Estimated by a model fitted to DFT

Hf (0001)/α-cristobalite-structured SiO2 (001) by ML-predicted r²SCAN+rVV10 (remark: this method failed a lab check: a work of adhesion's change between two substrates) -> work of interfacial separation per unit area 3.09 J/m2
rhombohedral Sb (0001)/rhombohedral MnTiO3 (0001) junction by ML-predicted r²SCAN+rVV10 (remark: this method failed a lab check: work of separation) -> interface separation energy 0.56 J/m2
P63/mmc Mg(0001) on Fm-3m Co2MnGa(110) by ML-predicted r²SCAN+rVV10 -> interface separation energy 2.5 J/m2
Rh (111)/YF3 (111) by ML-predicted r²SCAN+rVV10 (remark: this method failed a lab check: a work of adhesion's change between two substrates) -> work of interfacial separation per unit area 0.68 J/m2
MAX-phase Ti2GaN (0001)/tetragonal InGaP2 (112) [zincblende (110)] junction by ML-predicted r²SCAN+rVV10 (remark: this method failed a lab check: work of separation) -> interface separation energy 3.2 J/m2
413 MAX phase AlTi4N3 (0001)/rhombohedral SrCN2 (01-12) junction by ML-predicted r²SCAN+rVV10 (remark: this method failed a lab check: work of separation) -> interface separation energy 1.27 J/m2
hexagonal Ta2GaC (0001)/cubic LuPd (111) junction by ML-predicted r²SCAN+rVV10 -> interface separation energy 3.56 J/m2
cubic YPd3 (110)/α-V3S (110) junction by ML-predicted r²SCAN+rVV10 -> interface separation energy 3.07 J/m2